Estimated by a model fitted to DFT

Crystal, System, Theory, Complex binding energy (positive = bound) for P_{Hf} (q = -1) + Cu_{i} (q = -1) → (P_{Hf}-Cu_{i}) (q = -2) [eV]
monoclinic hafnium(IV) oxide, complex formed by phosphorus at the hafnium position and a copper interstitial, surrogate DFT-HSE06, 2.1